A fitted model's guesses for real and hypothetical materials (not simulated directly).

When zinc nitride(11-20) (space group No. 167) (from the bulk band edges) is calculated with ML-HSE06, the ionization potential is 4.71 eV.

When Ba<sub>3</sub>La<sub>2</sub>O<sub>6</sub>(001) (space group No. 139) (from the bulk band edges) is calculated with ML-r²SCAN+U, the ionization potential is 4.18 eV.

We ran ML-r²SCAN+rVV10 on the (011̄) UTe₂PbSe₂Br₈ surface (space group P1̄) (from the bulk band edges) and found that its ionization potential is 6.38 eV.

When Si<sub>2</sub>MoO<sub>6</sub>(001) (space group No. 136) (from the bulk band edges) is calculated with ML-r²SCAN+U, the ionization potential is 5.38 eV.

When the (010) surface of Ag2HgIn2S5 (space group Cm) (from the bulk band edges) is calculated with ML-r2SCAN, the ionization potential is 5.55 eV.

We ran ML-r²SCAN+rVV10 on the (001) surface of KSbI4 (space group C2/m) (from the bulk band edges) and found that its ionization potential is 6.02 eV.

We ran ML-r2SCAN on Ba<sub>2</sub>PN<sub>3</sub>(131) (space group No. 64) (from the bulk band edges) and found that its ionization potential is 2.12 eV.

When the (21-30) surface of MgNi2F6 (space group P-31m) (from the bulk band edges) is calculated with ML-r²SCAN+U, the ionization potential is 8.59 eV.

When BaSnO<sub>2</sub>(100) (space group No. 57) (from the bulk band edges) is calculated with ML-HSE06, the ionization potential is 5.33 eV.

When a (0 1 0)-oriented surface of LuCO₃ (space group P2₁/c, No. 14) (from the bulk band edges) is calculated with ML-r2SCAN, the ionization potential is 7.06 eV.

We ran ML-r²SCAN+U on Cr<sub>2</sub>SnSO<sub>8</sub>(112) (space group No. 65) (from the bulk band edges) and found that its ionization potential is 6.66 eV.

We ran ML-HSE06 on Ca<sub>3</sub>Ta<sub>2</sub>O<sub>8</sub>(001) (space group No. 15) (from the bulk band edges) and found that its ionization potential is 7.47 eV.

When Sr<sub>6</sub>YIn(BO<sub>3</sub>)<sub>6</sub>(11-23) (space group No. 148) (from the bulk band edges) is calculated with ML-r2SCAN, the ionization potential is 6.26 eV.

When the (10-1) surface of NaSr2Ni4TeO12 (space group P-1) (from the bulk band edges) is calculated with ML-r²SCAN+U, the ionization potential is 5.08 eV.

We ran ML-r2SCAN on Cu<sub>2</sub>ZnGeSeS<sub>3</sub>(001) (space group No. 8) (from the bulk band edges) and found that its ionization potential is 4.76 eV.

We ran ML-r²SCAN+U on GdVPNO<sub>9</sub>(0001) (space group No. 187) (from the bulk band edges) and found that its ionization potential is 8.53 eV.

When the (11-3) surface of CsDyZnHg3Te24 (space group C2/c) (from the bulk band edges) is calculated with ML-HSE06 (remark: 4f levels left out), the ionization potential is 5.20 eV.

When Y<sub>3</sub>Si<sub>2</sub>O<sub>8</sub>H(010) (space group No. 62) (from the bulk band edges) is calculated with ML-HSE06, the ionization potential is 6.84 eV.

We ran ML-r2SCAN on Y<sub>2</sub>CoWN<sub>5</sub>(010) (space group No. 36) (from the bulk band edges) and found that its ionization potential is 5.41 eV.

We ran ML-r2SCAN on Zn<sub>2</sub>MnS<sub>3</sub>(010) (space group No. 9) (from the bulk band edges) and found that its ionization potential is 6.15 eV.

When Zn<sub>2</sub>SrTeO<sub>6</sub>(001) (space group No. 12) (from the bulk band edges) is calculated with ML-HSE06, the ionization potential is 5.41 eV.

When the (10-12) surface of RbLuO2 (space group P63/mmc) (from the bulk band edges) is calculated with ML-HSE06, the ionization potential is 4.29 eV.

When ScSb<sub>3</sub>Te<sub>6</sub>(311) (space group No. 12) (from the bulk band edges) is calculated with ML-r²SCAN+rVV10, the ionization potential is 4.98 eV.

When the (013) surface of IO2Br (space group P212121) (from the bulk band edges) is calculated with ML-r²SCAN+rVV10, the ionization potential is 6.90 eV.

When calcium metavanadate(010) (space group No. 12) (from the bulk band edges) is calculated with ML-r2SCAN, the ionization potential is 7.57 eV.

We ran ML-HSE06 on CuCoSnO<sub>6</sub>(110) (space group No. 102) (from the bulk band edges) and found that its ionization potential is 7.86 eV.

When Mn<sub>2</sub>MgO<sub>3</sub>(10-1) (space group No. 15) (from the bulk band edges) is calculated with ML-HSE06, the ionization potential is 4.68 eV.

When the (311) surface of MoN2 (space group Fd-3m) (from the bulk band edges) is calculated with ML-r2SCAN, the ionization potential is 5.60 eV.

When SrMnO<sub>2</sub>(010) (space group No. 36) (from the bulk band edges) is calculated with ML-r2SCAN, the ionization potential is 3.60 eV.

We ran ML-HSE06 on bismuth oxyselenide(101) (space group No. 139) (from the bulk band edges) and found that its ionization potential is 4.59 eV.

We ran ML-r²SCAN+U on Cs<sub>2</sub>NpBr<sub>4</sub>F<sub>2</sub>(001) (space group No. 12) (from the bulk band edges) and found that its ionization potential is 6.31 eV.

We ran ML-r2SCAN on Sc<sub>3</sub>CuSiSe<sub>7</sub>(10-10) (space group No. 173) (from the bulk band edges) and found that its ionization potential is 5.63 eV.